Machine-learning estimates, not calculations

B-terminated ScB2 (11−21) (aluminium diboride structure)–Cu (111) interface by surrogate r2SCAN+rVV10 (remark: this method has passed no lab check, and failed one on pairs that react) → work of separation 3.68 J/m²
Cu (110) (Fm-3m) deposited on YCuS2 (100) (Pnma) by surrogate r2SCAN+rVV10 (remark: this method failed a lab check: work of separation) → work of separation 1.15 J/m²
P63/mmc Hf(10-11) on I-42d AgGaTe2(110) by surrogate r2SCAN+rVV10 (remark: this method failed a lab check: work of separation) → work of separation 2.3 J/m²
YTaO4 (010) (M′-fergusonite structure)–Sc (0001) interface by surrogate r2SCAN+rVV10 (remark: this method failed a lab check: a work of adhesion's change between two substrates) → work of separation 1.7 J/m²
Si-terminated RuSi (111) (caesium chloride structure)–TiN (001) interface by surrogate r2SCAN+rVV10 (remark: this method has passed no lab check, and failed one on pairs that react) → work of separation 1.79 J/m²
Mg2NF (001) (I41/amd) deposited on BaZrO3 (100) (Pm-3m) by surrogate r2SCAN+rVV10 → work of separation 2.73 J/m²
Mo2N (001) (I41/amd) deposited on ZrSiO4 (110) (I41/amd) by surrogate r2SCAN+rVV10 (remark: this method failed a lab check: work of separation) → work of separation 1.48 J/m²
Pt2Ge3 (001) (Pnma) deposited on Lu (10-10) (P63/mmc) by surrogate r2SCAN+rVV10 → work of separation 4.08 J/m²
Nb5Se4 (100) (I4/m) deposited on HfO2 (110) (Fm-3m) by surrogate r2SCAN+rVV10 (remark: this method failed a lab check: work of separation) → work of separation 0.85 J/m²
NbRu (110) (P4/mmm) deposited on TiC (100) (Fm-3m) by surrogate r2SCAN+rVV10 → work of separation 3.81 J/m²
P63/mmc MnSb(10-11) on R-3m Ti8C5(01-12) by surrogate r2SCAN+rVV10 → work of separation 2.68 J/m²
Hf2S (0001) (P63/mmc) deposited on HfSiS (001) (P4/nmm) by surrogate r2SCAN+rVV10 → work of separation 2.43 J/m²
TaO2 (100) (P42/mnm) deposited on MgCN2 (01-12) (R-3m) by surrogate r2SCAN+rVV10 (remark: this method failed a lab check: work of separation) → work of separation 1.09 J/m²
Ag(111) on YTaO4(−111) (M′-fergusonite structure) by surrogate r2SCAN+rVV10 (remark: this method failed a lab check: a work of adhesion's change between two substrates) → work of separation 0.6 J/m²
Ti2GaC (0001) (P63/mmc) deposited on HfMo2 (110) (Fd-3m) by surrogate r2SCAN+rVV10 → work of separation 4.08 J/m²
PtTe2 (0001) (P-3m1) deposited on GaN (110) (F-43m) by surrogate r2SCAN+rVV10 (remark: this method failed a lab check: work of separation) → work of separation 0.48 J/m²
Nb3Au (111) (Pm-3n) deposited on Ru7B3 (0001) (P63mc) by surrogate r2SCAN+rVV10 → work of separation 5.62 J/m²
C (0001) (P63/mmc) deposited on Cs2ZrCl6 (111) (Fm-3m) by surrogate r2SCAN+rVV10 (remark: this method failed a lab check: work of separation) → work of separation 0.26 J/m²
TaSb2 (10-1) (C2/m) deposited on Bi4Se3 (0001) (R-3m) by surrogate r2SCAN+rVV10 → work of separation 0.46 J/m²
MgO (100) (Fm-3m) deposited on CsPbBr3 (100) (Pm-3m) by surrogate r2SCAN+rVV10 → work of separation 0.4 J/m²
Ti2GaN (0001) (P63/mmc) deposited on PtSn2 (110) (Fm-3m) by surrogate r2SCAN+rVV10 → work of separation 3.29 J/m²
Pm-3m LaAlO3(110) on F-43m GaSb(110) by surrogate r2SCAN+rVV10 → work of separation 0.55 J/m²
ZrSiS (001) (P4/nmm) deposited on ScSb (100) (Fm-3m) by surrogate r2SCAN+rVV10 → work of separation 0.45 J/m²
ScPd3 (110) (Pm-3m) deposited on Cu (110) (Fm-3m) by surrogate r2SCAN+rVV10 → work of separation 3.3 J/m²